A fitted model's guesses for known or invented materials.

Q: What does ML-r2SCAN give for V₆SnAs [#164]?
A: The formation enthalpy is -0.3 eV per atom.